Estimated by a model fitted to DFT

Calculations on Cd on Hf's site next to Cu on Hf's site in monoclinic HfO2 with ML-predicted HSE06 yield a binding energy of the neutral pair of 0.97 eV.
With estimated HSE06, we obtain for the Cd_Zr-Mg_Hf complex in HfZrO4 [Pc] (an ordered alloy) (remark: shallow levels aren't counted) a -2/-4 thermodynamic level (from VBM) of 1.73 eV.
With ML-predicted HSE06, we obtain for substitutional zirconium on the gallium sublattice paired with an extra, interstitial iron atom in β-Ga2O3 [C2/m] an energy released by the reaction Zr_Ga(+1) + Fe_i(+2) → Zr_Ga–Fe_i(+3) of -0.78 eV.
Calculations on the Cu_C-O_Si complex in 4H-SiC with ML-predicted HSE06 (remark: shallow levels aren't counted) yield a transition level above valence band (0/-1) of 1.52 eV.
Calculations on F occupying one N site paired with the V_N defect at nearest-neighbour distance in wurtzite GaN with ML-predicted HSE06 (remark: shallow levels aren't counted) yield a E_C − ε(+1/0) of 0.22 eV.
Calculations on a sodium interstitial beside interstitial hydrogen in α-Al2O3 [R-3c] with estimated HSE06 yield an energy lowering upon pairing, H_i(-1) + Na_i(-1) → H_i–Na_i(-2) of 0.25 eV.
With ML-estimated r2SCAN, we obtain for the +1 state of As on O moving with a neighbouring V_O in ZrO2 (monoclinic) a migration enthalpy of 2.66 eV.